Estimates from a network trained on simulations for real and hypothetical materials (not first-principles results)

* LaY0.25Al0.75O3/NaSbO3 heterojunction on a (001) NaNbO3 substrate: an ML model of a dielectric-dependent hybrid + spin-orbit coupling (remark: this method failed a lab check) CBO (NaSbO3 relative to LaAl0.75Y0.25O3) -3.6 eV
* Mg0.8125Cd0.1875Se/InP0.5625As0.4375 heterojunction on a (001) InAs substrate: ML-HSE06 + spin-orbit coupling (remark: this method failed a lab check) VBO (Cd0.1875Mg0.8125Se relative to InAs0.4375P0.5625) -1.3 eV
* V3Sb/InAlP2(001): ML-r2SCAN interfacial energy per unit area (γ_int) 0.4 J/m^2
* tetragonal NbLa2Sr3F16 [I4/mmm, #139]: ML-r²SCAN and HSE06 static dielectric constant κ 9
* monoclinic Ti2ThO6 [C2/c, #15]: ML-HSE06 static dielectric constant κ 33
* β-Al1.25In0.5Ga0.25O3/β-Ga1.75In0.25O3 heterojunction on a (−201) β-Al0.5In0.25Ga1.25O3 substrate: an ML model of a dielectric-dependent hybrid + spin-orbit coupling (remark: this method failed a lab check) VBO (β-Al1.25In0.5Ga0.25O3 relative to β-In0.25Ga1.75O3) -0.1 eV
* rhombohedral Mg3CsZr2 [R-3m, #166]: ML-r2SCAN bulk modulus B 29 GPa
* Nb3Sb on GaP(001): ML-r2SCAN interfacial energy per unit area (γ_int) 0.5 J/m^2
* I in Cu at 450 K: ML-r2SCAN Gibbs energy of GB segregation -1.3 eV
* monoclinic GaBiSe3 (100) [P21/m, #11]: ML-r²SCAN+rVV10 ionization potential (IP) 5.8 eV
* Al0.5625Ga0.4375As0.9375P0.0625/In0.25Ga0.75As0.125P0.875 on GaAs(001): ML-HSE06 + spin-orbit coupling (remark: this method failed a lab check) CBO (In0.25Ga0.75As0.125P0.875 relative to Al0.5625Ga0.4375As0.9375P0.0625) -0.1 eV
* tetragonal Co2Nb12Sr3Ba2As7 [P4/mmm, #123]: ML-r2SCAN estimated electronic band gap 0.0 eV
* amorphous Zr41Y33Hf26 oxide: ML-r2SCAN (remark: a learned potential made the glass) static dielectric constant 21
* Ti2Cu3/6H-SiC(0001): ML-r2SCAN interfacial energy per unit area (γ_int) 1.1 J/m^2
* orthorhombic LaK3As2 (010) [Ibam, #72]: ML-r2SCAN ionization potential (IP) 2.3 eV
* rhombohedral MgCoC2O6 [R-3, #148]: ML-r2SCAN bulk modulus B 125 GPa